CaScO(AsO4) in C2/c by ML-r2SCAN shifted to the HSE06 gap → static refractive index n(0) 1.81
InTaS4 in C2/m by ML-r2SCAN meta-GGA → predicted bandgap volume deformation potential α<sub>V</sub> 2.93 eV
RaHfV2O8 in I-4m2 by ML-r2SCAN shifted to the HSE06 gap → real part of the refractive index for E ∥ c at 589 nm 2.18
Sr<sub>2</sub>Sb<sub>2</sub>O<sub>7</sub> in No. 12 by ML-r2SCAN meta-GGA → zero-point energy correction 62.4 meV per atom
InRbTeF<sub>6</sub> in No. 149 by ML-r2SCAN shifted to the HSE06 gap → double refraction at long wavelengths 0.052
PtHf<sub>3</sub> in No. 221 by ML-r2SCAN meta-GGA → imaginary part of the dielectric constant due to interband transitions at 1 eV 37.4
monoclinic arsenic telluride (100)/tetragonal copper zinc germanium sulfide (001) by ML-r2SCAN+rVV10 → shortest film–substrate distance 2.49 Å
Si<sub>3</sub>Mo<sub>3</sub>PRuO<sub>16</sub> in No. 149, T = 300 K by ML-r2SCAN+U → frequency ω at which the normalized cumulative κ<sub>L</sub> reaches 90% 206 cm⁻¹